rhombohedral Rh7Ni2Y3 (R-3m)
functional: ML-r²SCAN
interband ε2 (1 eV): 59

BaHfPdGe2 (P63/mcm)
functional: ML-r²SCAN
interband ε2 (1 eV): 16.7

hexagonal ZnPdY2P2 (P-6m2)
functional: ML-r²SCAN+rVV10
interband ε2 (1 eV): 8.3

CaLa3Ga8 (P3m1)
functional: ML-r²SCAN
interband ε2 (1 eV): 46.4

tetragonal Ru3Ag4MgNi2 (P-4m2)
functional: ML-r²SCAN
interband ε2 (1 eV): 53.8

TiPtAl (P-62m)
functional: ML-r²SCAN
interband ε2 (1 eV): 37.2

monoclinic Pd9Cu3Cd18Cs2 (C2/m)
functional: ML-r²SCAN
interband ε2 (1 eV): 32.9

orthorhombic Th2Au3Zr2 (Cmmm)
functional: ML-r²SCAN
interband ε2 (1 eV): 46.2